Estimated by a model fitted to DFT

Within estimated r2SCAN+rVV10, orthorhombic TiSi(110) on top of hexagonal TiSe(10-10) is found to have a separation work of 1.73 J/m2.
Within estimated r2SCAN+rVV10, orthorhombic CaNb2O6(010) on top of orthorhombic OsP2(010) is found to have a separation work of 0.83 J/m2.
Within estimated r2SCAN+rVV10, Al3Sc(111) on TiO2(101) (rutile structure) (remark: this method failed a lab check: a work of adhesion's change between two substrates) is found to have an ideal work of separation (W_sep) of 1.74 J/m2.
Within estimated r2SCAN+rVV10, Pm-3m LuPd(100) on Fm-3m Li2S(111) (remark: this method failed a lab check: work of separation) is found to have a separation work of 0.92 J/m2.
Within estimated r2SCAN+rVV10, a TiAl(101)/MoB2(10−14) (rhombohedral MoB2 type) stack (remark: this method has passed no lab check, and failed one on pairs that react) is found to have an ideal work of separation (W_sep) of 3.83 J/m2.
tetragonal TiAl(110) on top of tetragonal NbRu(101) was studied in estimated r2SCAN+rVV10, where its separation work equals 3.99 J/m2.
tetragonal Ni3P(100) on top of tetragonal TaNi2(112) was studied in estimated r2SCAN+rVV10, where its separation work equals 4.91 J/m2.
Im-3m Fe(100) on P63/mmc Ti(10-10) was studied in estimated r2SCAN+rVV10, where its separation work equals 5.22 J/m2.